Estimates, from a fitted model

For each compound: ML-estimated highest optical phonon frequency [cm⁻¹]; ML-estimated Debye characteristic temperature [kelvins]; ML-estimated melting point T_m [K]; ML-estimated bulk modulus [GPa]; ML-estimated ΔH_f [eV/atom]
YLi3N2 580, 650, 1400, 89, -0.96
orthorhombic Ir3MnO8 (Immm, #71) 783, 460, 1700, 283, -1.08
Cs3PO8 1057, 180, 840, 27.1, -1.45
TiC6 1389, 880, 2100, 191, 0.05
Co5RbS8 424, 340, 1300, 71, -0.63
AgKS2 357, 200, 790, 22.2, -0.64
Hf3Ge2Sn3S16 398, 230, 1200, 30.0, -0.94
WNiCuBa3O8 793, 350, 1800, 120, -2.45
As2S2O11 1236, 480, 840, 57, -1.39
LiNO2 1378, 360, 520, 25.7, -1.00
InHoO3 624, 410, 2400, 167, -2.93
S0.25Se0.75Sr 194, 270, 2200, 48.8, -2.37
Al0.51In0.49N 747, 560, 2100, 169, -0.85
Bi1.89Sb0.11Te3 139, 160, 860, 35.2, -0.16
NiSc2S4 383, 370, 1700, 77, -1.67
Sr2V8O23 1008, 390, 1100, 68, -2.53
EuAs5O10 874, 280, 920, 38.9, -1.77
AsFeNb 310, 420, 1800, 187, -0.52
K3AgAu3BrCl12 359, 130, 550, 15.3, -0.98
Rb3FeSe3 259, 150, 970, 17.6, -1.12
La10S14O 347, 280, 1900, 76, -2.59
CrAgKO4 892, 240, 870, 32.8, -1.56
ScMg2Se6P 454, 230, 1200, 38.4, -1.12
Sr3SeO5 748, 340, 1700, 71, -2.59